Machine-learning estimates, not calculations

surrogate HSE06 gives substitutional O on the N site complexed with substitutional Nb on the Si site in β-silicon nitride an association energy (positive means attraction) for Nb_{Si}⁺¹ + O_{N}⁺¹ ⇌ (Nb_{Si}–O_{N})⁺² of -0.39 eV.
ML-HSE06 gives substitutional La on the In site complexed with substitutional Fe on the Ga site in InGaZnO4 (IGZO) in No. 10 (an ordered alloy) an association energy (positive means attraction) for E_F at the CBM of 0.1 eV.
estimated HSE06 gives Ti on Ga's site next to interstitial Be in wurtzite GaN in P63mc an association energy (positive means attraction) for neutral defects of 0.68 eV.
surrogate HSE06 gives Ti on Cu's site next to interstitial Fe in Cu2O in Pn-3m an association energy (positive means attraction) for Ti_{Cu}⁰ + Fe_{i}⁰ ⇌ (Ti_{Cu}–Fe_{i})⁰ of 0.7 eV.
ML-predicted HSE06 predicts that Cu in an interstitial position complexed with C in an interstitial position in α-alumina in No. 167 has an association energy (positive means attraction) for neutral defects of 4.11 eV.
ML-predicted HSE06 predicts that substitutional Sn on the C site complexed with substitutional Mg on the C site in 4H-silicon carbide has an association energy (positive means attraction) for Mg_{C}⁰ + Sn_{C}⁰ ⇌ (Mg_{C}–Sn_{C})⁰ of 1.43 eV.
ML-estimated HSE06 predicts that Ca on Hf's site next to interstitial N in HfO2 in Pca21 (remark: shallow levels aren't counted) has a (0/+1) thermodynamic transition level above the valence band edge of 1.7 eV.
estimated HSE06 gives substitutional F on the O site complexed with substitutional C on the Zn site in ZnO (zinc oxide) an association energy (positive means attraction) for E_F at the CBM of 0.95 eV.
ML-estimated HSE06 gives substitutional Mg on the Al site complexed with substitutional As on the N site in AlN (aluminum nitride) an association energy (positive means attraction) for As_{N}⁺³ + Mg_{Al}⁰ ⇌ (As_{N}–Mg_{Al})⁺³ of 2.3 eV.
surrogate HSE06 predicts that H in an interstitial position complexed with substitutional Te on the N site in sinoite (disilicon dinitride oxide) (remark: shallow levels aren't counted) has a (-2/0) thermodynamic transition level above the valence band edge of 5.95 eV.
ML-estimated HSE06 gives As on Si's site next to Y on Si's site in alpha-quartz SiO2 in P3221 (remark: shallow levels aren't counted) a (+1/+2) thermodynamic transition level above the valence band edge of 0.18 eV.
estimated r²SCAN gives As migration by the vacancy mechanism in Ga2O3 in C2/m (β-phase, on O's site, paired with a vacancy of O, charge -1) a migration barrier of 3.7 eV.